{"compound": "Se(10-10) on top of Cs2O(10-14)", "method": "ML-r2SCAN+rVV10 with HSE06 band edges", "band offset CBM(film) − CBM(substrate) [eV]": -1.3}
{"compound": "P-3m1 MgI2(0001) on I-42m Ag2BaGeS4(001)", "method": "ML-r2SCAN+rVV10 with HSE06 band edges", "band offset CBM(film) − CBM(substrate) [eV]": 0.9}
{"compound": "GeAsSe(001) on top of Ge(100)", "method": "ML-r2SCAN+rVV10 with HSE06 band edges", "band offset CBM(film) − CBM(substrate) [eV]": 0.1}
{"compound": "ZnCl2(110) on top of LaTaO4(100)", "method": "ML-r2SCAN+rVV10 with HSE06 band edges", "band offset CBM(film) − CBM(substrate) [eV]": 0.6}